Estimates for ideal, clean interfaces

cubic LaZn(110) grown on orthorhombic Sc2Se3(001)
functional: ML-estimated r2SCAN+rVV10
remark: this method failed a lab check: work of separation
W_sep: 1.5 J m-2

K(110) coating on NiGe(111) (MnP type)
functional: ML-estimated r2SCAN+rVV10
remark: this method has passed no lab check, and failed one on pairs that react
W_sep: 1.2 J m-2

cubic YMg(110) grown on orthorhombic Ag3Sn(100)
functional: ML-estimated r2SCAN+rVV10
W_sep: 2.2 J m-2

CsCl-type LiTl(111) grown on hexagonal Mg(0001)
functional: ML-estimated r2SCAN+rVV10
W_sep: 1.2 J m-2

hexagonal Ti(0001) grown on hexagonal LaZn5(0001)
functional: ML-estimated r2SCAN+rVV10
W_sep: 3.6 J m-2

CrB-type NiB(010) grown on tetragonal Ti3Ge(110)
functional: ML-estimated r2SCAN+rVV10
W_sep: 3.4 J m-2

hexagonal TaB2(10-12) grown on wurtzite CuI(10-10)
functional: ML-estimated r2SCAN+rVV10
remark: this method failed a lab check: work of separation
W_sep: 1.5 J m-2

cubic Ge(111) grown on orthorhombic Pb3O4(110)
functional: ML-estimated r2SCAN+rVV10
W_sep: 1 J m-2

tetragonal CoGa3(001) grown on cubic CsAu(100)
functional: ML-estimated r2SCAN+rVV10
remark: this method failed a lab check: work of separation
W_sep: 1.4 J m-2

I41/amd HfSiO4(110) on Fm-3m KBr(100)
functional: ML-estimated r2SCAN+rVV10
W_sep: 0.4 J m-2

tetragonal CuInSe2(110) grown on monoclinic TiS3(001)
functional: ML-estimated r2SCAN+rVV10
W_sep: 0.2 J m-2

tetragonal FePd(101) grown on fcc Ag(110)
functional: ML-estimated r2SCAN+rVV10
W_sep: 2.5 J m-2

orthorhombic Pd3S(001) grown on CsCl-type TmTl(100)
functional: ML-estimated r2SCAN+rVV10
W_sep: 4 J m-2

tetragonal SnO(001) grown on hexagonal InN(11-20)
functional: ML-estimated r2SCAN+rVV10
W_sep: 0.7 J m-2

WC-type MoP(0001) grown on hexagonal YGa2(10-11)
functional: ML-estimated r2SCAN+rVV10
W_sep: 3.6 J m-2

TaN(10-10) [P-6m2] grown on tetragonal V8N(110)
functional: ML-estimated r2SCAN+rVV10
W_sep: 4 J m-2

Au(001) coating on KMgF3(110) (cubic perovskite type)
functional: ML-estimated r2SCAN+rVV10
remark: this method failed a lab check: a work of adhesion's change between two substrates
W_sep: 0.4 J m-2

P4/mmm NbIr(100) on P4/nmm PrOBr(001)
functional: ML-estimated r2SCAN+rVV10
remark: this method failed a lab check: work of separation
W_sep: 0.7 J m-2

bcc Cs(110) grown on β′-TaRu(101)
functional: ML-estimated r2SCAN+rVV10
W_sep: 0.9 J m-2

NiAl(110) coating on LiF(001) (rock salt type)
functional: ML-estimated r2SCAN+rVV10
remark: this method failed a lab check: a work of adhesion's change between two substrates
W_sep: 0.4 J m-2

bcc W(100) grown on hexagonal Ni3N(0001)
functional: ML-estimated r2SCAN+rVV10
W_sep: 5.3 J m-2

I4/mcm Ta2Ni(110) on Fm-3m Li2O(111)
functional: ML-estimated r2SCAN+rVV10
remark: this method failed a lab check: work of separation
W_sep: 1.6 J m-2

cubic NbC(100) grown on cubic CoGa(110)
functional: ML-estimated r2SCAN+rVV10
W_sep: 2.2 J m-2

TaN(10-11) [P-6m2] grown on hexagonal PtSn(10-10)
functional: ML-estimated r2SCAN+rVV10
W_sep: 2.6 J m-2